Values estimated by a neural network for known or invented materials (not first-principles results)

[ML-r2SCAN+rVV10 with HSE06 band edges] cubic copper disulfide (110)/cubic silver iodide (110) stack (remark: this method failed a lab check): n-type Schottky barrier height = 1.57 eV
[ML-r2SCAN+rVV10 with HSE06 band edges] cubic gold (111)/orthorhombic calcium chloride (010) stack (remark: this method failed a lab check): n-type Schottky barrier height = 3.72 eV
[ML-r2SCAN+rVV10 with HSE06 band edges] hexagonal molybdenum phosphide (10-11)/trigonal titanium disulfide (0001) stack (remark: this method failed a lab check): n-type Schottky barrier height = 0.23 eV
[ML-r2SCAN+rVV10 with HSE06 band edges] Pm-3m ZrRu(100) on Immm LiC(112) (remark: this method failed a lab check): n-type Schottky barrier height = 0.68 eV
[ML-r2SCAN+rVV10 with HSE06 band edges] orthorhombic copper diselenide (010)/orthorhombic strontium bismuth tantalate (100) stack (remark: this method failed a lab check): n-type Schottky barrier height = 0.90 eV
[ML-r2SCAN+rVV10 with HSE06 band edges] rhombohedral PtCoO2 (0001)/cubic calcium oxide (100) stack (remark: this method failed a lab check): n-type Schottky barrier height = 1.94 eV
[ML-r2SCAN+rVV10 with HSE06 band edges] hexagonal tungsten mononitride (10-10)/tetragonal strontium peroxide (001) stack (remark: this method failed a lab check): n-type Schottky barrier height = 3.66 eV
[ML-r2SCAN+rVV10 with HSE06 band edges] trigonal Ti3O (0001)/monoclinic arsenic telluride (100) stack (remark: this method failed a lab check): n-type Schottky barrier height = 0.21 eV